Surrogate-model predictions

Task: estimate the estimated r2SCAN+rVV10 result for Cmcm HfGe$_{2}$(010) deposited on Pm$\bar{3}$m Sr$_{3}$SnO(100).
Answer: work of separation 2.05 J/m²

Q: What does estimated r2SCAN+rVV10 give for I4/mmm La$_{2}$BiO$_{2}$(103) deposited on P6$_{3}$/mmc Ta$_{2}$AlC(0001)?
A: The work of separation is 2.35 J/m².

Task: estimate the estimated r2SCAN+rVV10 result for I4/mmm Pt$_{2}$Si(100) deposited on Fm$\bar{3}$m ScSe(100).
Answer: work of separation 2.09 J/m²

Task: estimate the estimated r2SCAN+rVV10 result for P63/mmc Os(10-10) on R-3 ZnSnF6(01-12) (remark: this method failed a lab check: work of separation).
Answer: work of separation 0.63 J/m²

Q: What does estimated r2SCAN+rVV10 give for P4$_{2}$/mnm MgH$_{2}$(110) deposited on I4/mcm RbN$_{3}$(101)?
A: The work of separation is 0.5 J/m².

Q: What does estimated r2SCAN+rVV10 give for tetragonal Pr₂O₂Te (101) on a cubic Tl₂PtCl₆ (111) substrate?
A: The work of separation is 0.73 J/m².

Task: estimate the estimated r2SCAN+rVV10 result for P2/c ScNbO$_{4}$(010) deposited on P4/nmm Ba$_{2}$OTe(001).
Answer: work of separation 0.93 J/m²

Task: estimate the estimated r2SCAN+rVV10 result for the Na(110)–TiAl-terminated antiperovskite-type Ti$_{3}$AlC(111) interface (remark: this method has passed no lab check, and failed one on pairs that react).
Answer: work of separation 1.21 J/m²

Task: estimate the estimated r2SCAN+rVV10 result for the Cd(0001)–fluorite-type SrF$_{2}$(111) interface (remark: this method failed a lab check: a work of adhesion's change between two substrates).
Answer: work of separation 0.32 J/m²

Q: What does estimated r2SCAN+rVV10 give for Fm-3m TbTe(100) on Pm-3m RbCaF3(110) (remark: this method failed a lab check: work of separation)?
A: The work of separation is 0.65 J/m².

Task: estimate the estimated r2SCAN+rVV10 result for Fm$\bar{3}$m Cu(110) deposited on P6/mmm ThIr$_{5}$(10$\bar{1}$0).
Answer: work of separation 3.84 J/m²

Q: What does estimated r2SCAN+rVV10 give for Pnnm Zr2Se(010) on R-3m As(0001)?
A: The work of separation is 1.76 J/m².

Q: What does estimated r2SCAN+rVV10 give for P$\bar{4}$m2 CdZnTe$_{2}$(100) [zincblende (110)] deposited on R$\bar{3}$m CuAlO$_{2}$(01$\bar{1}$2)?
A: The work of separation is 0.37 J/m².

Q: What does estimated r2SCAN+rVV10 give for P4$_{2}$/n Zr$_{3}$Ge(100) deposited on Fm$\bar{3}$m BaO(100) (remark: this method failed a lab check: work of separation)?
A: The work of separation is 1.75 J/m².

Q: What does estimated r2SCAN+rVV10 give for I4/mmm In(110) deposited on P4$_{2}$/mnm MoO$_{2}$(001)?
A: The work of separation is 1.06 J/m².

Task: estimate the estimated r2SCAN+rVV10 result for Fddd Sc2S3(001) on P-43m Cu3TaTe4(110).
Answer: work of separation 0.53 J/m²

Task: estimate the estimated r2SCAN+rVV10 result for the Pb(001)–orthorhombic perovskite-type SrHfO$_{3}$(001) interface (remark: this method failed a lab check: a work of adhesion's change between two substrates).
Answer: work of separation 0.55 J/m²

Task: estimate the estimated r2SCAN+rVV10 result for P4$_{2}$/mnm RuO$_{2}$(100) deposited on Fm$\bar{3}$m Al(110).
Answer: work of separation 5.46 J/m²

Task: estimate the estimated r2SCAN+rVV10 result for Pm$\bar{3}$m VIr$_{3}$(110) deposited on I$\bar{4}$2d CuInS$_{2}$(110) (remark: this method failed a lab check: work of separation).
Answer: work of separation 2.86 J/m²

Task: estimate the estimated r2SCAN+rVV10 result for R$\bar{3}$ Mo$_{3}$Te$_{4}$(10$\bar{1}$1) deposited on Fm$\bar{3}$m Al(100).
Answer: work of separation 0.88 J/m²

Q: What does estimated r2SCAN+rVV10 give for C2/m TaAs$_{2}$(20$\bar{1}$) deposited on P6$_{3}$/mmc Dy(10$\bar{1}$1)?
A: The work of separation is 3.16 J/m².

Q: What does estimated r2SCAN+rVV10 give for P6$_{3}$/mmc Os(0001) deposited on Pm$\bar{3}$m LaPb$_{3}$(110)?
A: The work of separation is 2.62 J/m².

Task: estimate the estimated r2SCAN+rVV10 result for P63/mmc Mg(0001) on P63/mmc Ti3SiC2(0001).
Answer: work of separation 2.99 J/m²

Q: What does estimated r2SCAN+rVV10 give for P6$_{3}$/mmc PtSn(10$\bar{1}$1) deposited on Fm$\bar{3}$m YSe(100)?
A: The work of separation is 2.1 J/m².

Q: What does estimated r2SCAN+rVV10 give for Fd-3m PrPt2(100) on I4/m Hf5Te4(100)?
A: The work of separation is 1.58 J/m².

Q: What does estimated r2SCAN+rVV10 give for P63/mcm Ti5Si3(10-10) on P63/mmc WB2(0001)?
A: The work of separation is 5.34 J/m².

Task: estimate the estimated r2SCAN+rVV10 result for I4/mmm TiAl$_{3}$(101) deposited on I4/mmm Y$_{2}$BiO$_{2}$(001).
Answer: work of separation 2.3 J/m²

Task: estimate the estimated r2SCAN+rVV10 result for Fm$\bar{3}$m YSb(100) deposited on R$\bar{3}$m LiPb(10$\bar{1}$1).
Answer: work of separation 0.79 J/m²

Task: estimate the estimated r2SCAN+rVV10 result for C2/m Ta$_{2}$Te$_{3}$(20$\bar{1}$) deposited on Pm$\bar{3}$m TbMg(111).
Answer: work of separation 1.73 J/m²

Q: What does estimated r2SCAN+rVV10 give for Fm$\bar{3}$m TiN(100) deposited on Pnma NiSi(001)?
A: The work of separation is 1.73 J/m².

Q: What does estimated r2SCAN+rVV10 give for F$\bar{4}$3m ZnTe(110) deposited on Fm$\bar{3}$m CdF$_{2}$(110)?
A: The work of separation is 0.56 J/m².

Task: estimate the estimated r2SCAN+rVV10 result for Im$\bar{3}$m W(110) deposited on R$\bar{3}$m KErS$_{2}$(10$\bar{1}$4) (remark: this method failed a lab check: work of separation).
Answer: work of separation 1.38 J/m²